tetragonal Ge₂O₆Th [P4₂/mnm] / ML-r²SCAN+rVV10 / formation energy per atom -2.53 eV atom⁻¹
hexagonal Cd₂Sn₃Zn [P6₃/mmc] / ML-DFT-r2SCAN / incompressibility 50.1 GPa
tetragonal Cr₄V₃W [P4/mmm] / ML-DFT-r2SCAN / intrinsic resistivity at 300 K 11.0 μΩ·cm
orthorhombic Ge₅Mn₆V [Cmmm] / ML-DFT-r2SCAN / plasma frequency 3.45 eV
rhombohedral AcKS₂ [R3̄m] / ML-DFT-HSE06 / predicted band gap 3.71 eV
monoclinic AgPt₅(201) [C2/m] / ML-DFT-r2SCAN / H₂O adsorption energy (r2SCAN) -0.56 eV
In3AgAl3Si2 [I-42m] / ML-DFT-r2SCAN / plasma frequency 5.70 eV
AcMnCrO4 [P21/c] / ML-DFT-HSE06 / predicted band gap 2.81 eV
rhombohedral Lu₃PdSi₈Sn₂Tm₃ [R3m] / ML-DFT-r2SCAN (remark: 4f levels left out) / predicted band gap 0.00 eV
orthorhombic CaNiO₆RaTe [Fmmm] / ML-DFT-r2SCAN / formation energy per atom -2.06 eV atom⁻¹
Pm-3m YB6(111) on Pm-3m SrTiO3(110) / ML-r²SCAN+rVV10 with HSE06 band edges (remark: this method failed a lab check) / Φ_Bn 0.09 eV
monolayer Sb2Te3 on Ti(10-11) / ML-r²SCAN+rVV10 with HSE06 band edges (remark: this method failed a lab check) / Φ_Bn -0.14 eV
amorphous In66Sn28Zn6 oxide / ML-DFT-r2SCAN (remark: a learned potential made the glass) / static relative permittivity 15.8
AlAs0.25Sb0.75/In0.8125Ga0.1875P on AlAs0.25Sb0.75(001) / ML-HSE06 with spin–orbit coupling (remark: this method failed a lab check) / valence band offset (AlAs₀.₂₅Sb₀.₇₅ relative to In₀.₈₁₂₅Ga₀.₁₈₇₅P) 0.31 eV
a-Ta₂₃.₄Si₅La₁.₂O₇₀.₄ / ML-DFT-r2SCAN (remark: a learned potential made the glass) / static relative permittivity 15.2
rhombohedral Ca₃Cu₂GaSn₂(022̄1) [R3̄m] / ML-DFT-r2SCAN / work function φ 3.33 eV